| Compound | Symmetry | Method | Bulk modulus [GPa] |
|---|---|---|---|
| tetragonal BaCa₁₅Ag₄Sn₄ | No. 115 | ML-DFT-r2SCAN | 30 |
| monoclinic MgGaCu₁₅AgAu₃ | No. 6 | ML-DFT-r2SCAN | 144 |
| tetragonal YRu₄As₂ | No. 136 | ML-DFT-r2SCAN | 204 |
| trigonal Li₂PtAl₂ | No. 164 | ML-DFT-r2SCAN | 72 |
| orthorhombic HfOF₃ | No. 19 | ML-DFT-r2SCAN | 88 |
| cubic Ni₂PtSn | No. 225 | ML-DFT-r2SCAN | 195 |
| Pt7BiSb2 | I4/mmm | ML-DFT-r2SCAN | 169 |
| monoclinic AgGe₂P₃ | No. 9 | ML-r2SCAN+rVV10 | 81 |